Estimated by a model fitted to DFT

formula, space group, case, method, remark, result
rutile GeO2, -, La on Ge's site next to Zn on Ge's site, ML-HSE06, shallow levels aren't counted, "0/-1 level, VBM-referenced 1.05 eV"
hexagonal La2O3, -, Hf occupying one La site next to a single S atom replacing O, ML-predicted HSE06, shallow levels aren't counted, transition level above valence band (+1/-1) 4.8 eV
HfSiO4, I41/amd, O vacancy beside W on the Si site, ML-predicted HSE06, shallow levels aren't counted, 0/-1 thermodynamic level (from VBM) 5.42 eV
ZrSiO4, I41/amd, Na_Si-H_i pair, surrogate HSE06, shallow levels aren't counted, transition level above valence band (+2/+1) 0.75 eV
rhombohedral LaAlO3, R-3c, one Mn atom in an interstitial position in the first coordination shell of Fe substituting for La, ML-predicted HSE06, shallow levels aren't counted, "+1/0 level, VBM-referenced 2.85 eV"
C, Fd-3m, nearest-neighbour configuration of the Cr interstitial and I occupying one C site, ML-predicted HSE06, shallow levels aren't counted, ε(+5/+3) − E_V 0.14 eV
diamond cubic Si, Fd-3m, Pd at a Si site paired with a Te_Si substitution, surrogate HSE06, shallow levels aren't counted, transition level above valence band (+2/+1) 0.25 eV
α-Al2O3, R-3c, complex of fluorine substituting for oxygen and a Fe_Al substitution, ML-predicted HSE06, shallow levels aren't counted, location of ε(-1/-2) above the valence band edge 7.58 eV